ML-r2SCAN with HSE06 band edges gives a film of HfMo$_{2}$ on ZnTe (001) (remark: this method failed a lab check) an electron barrier of 1.24 eV.
ML-r2SCAN with HSE06 band edges predicts that Fe3Si on diamond(111) (remark: this method failed a lab check) has an electron barrier of 4.22 eV.
ML-r2SCAN with HSE06 band edges gives a film of V$_{2}$AlC on GaSb (001) (remark: this method failed a lab check) an electron barrier of 0.33 eV.
ML-r2SCAN with HSE06 band edges predicts that a film of CoSi$_{2}$ on 4H-SiC (000-1) (remark: this method failed a lab check) has an electron barrier of 1.34 eV.
ML-r2SCAN with HSE06 band edges gives a film of RhSi on diamond (001) (remark: this method failed a lab check) an electron barrier of 4.64 eV.
ML-r2SCAN with HSE06 band edges gives a film of CuGa$_{2}$ on 3C-SiC (110) (remark: this method failed a lab check) an electron barrier of 0.72 eV.
ML-r2SCAN with HSE06 band edges gives a film of Eu on AlGaN$_{2}$ (000-1) (remark: this method failed a lab check) an electron barrier of 2.15 eV.
ML-r2SCAN with HSE06 band edges predicts that ScP on Ga2AsSb(001) (remark: this method failed a lab check) has an electron barrier of 0.15 eV.